All values below are estimates from a machine-learned model of what the named method would give, not calculations or measurements. Some random noise has been added.

For WSe2 (P63/mmc) with a single Sb atom replacing Se sitting right next to an extra W atom between lattice sites, we find the estimated HSE06 pair binding energy (energy of the isolated neutral defects minus that of the neutral pair) to be 1.5 eV.
Note on an interstitial Li atom at the buried interface of RhSn2-covered Si(001) (remark: an idealized interface): bulk-to-interface transfer energy (dopant energy at the best interface site minus that in the semiconductor) with estimated r2SCAN is -0.7 eV.
If you need the solute segregation energy (energy with the dopant at its preferred interface site less that with it in the semiconductor) for the amorphous SiO2/SiGe3(001) heterointerface hosting interstitial Ag (remark: an idealized interface; a learned potential made the glass), estimated r2SCAN gives -0.76 eV.
For the work of separation (relaxed, with the impurity staying on whichever surface gives the lower energy) of Cu(111)/Ta-ended Ta2N(0001) (ε-Fe2N structure) with 6.9e14 Cl atoms per square centimetre between film and substrate (remark: not checked against measurements), estimated r2SCAN yields about 0.1 J/m².
Entry for one Mg atom in place of a host N atom as a nearest neighbour of one Sr atom in place of a host N atom in orthorhombic Si2N2O: estimated HSE06 complex binding energy (sum of the two neutral formation energies minus that of the neutral pair) = 1.2 eV.
The estimated HSE06 prediction for the pairwise binding energy of the Li_i defect and the Co interstitial side by side in SiGe, ordered as zinc blende (the real alloy is random) (remark: all defects neutral) is 0.8 eV.
For reference, the estimated r2SCAN segregation energy (best interface site versus semiconductor bulk, negative values favour pile-up) for a single Fe interstitial placed at the HfIr3-on-Si(111) interface (remark: an idealized interface) is about -2.5 eV.
Going by estimated r2SCAN+rVV10, the relaxed work of separation for the TiN(001)/Pd2Si(11-21) (Fe2P structure) stack with 1.1e15 B atoms per square centimetre between the layers (remark: this method has passed no lab check, and failed one on pairs that react) should be 2.5 J/m².
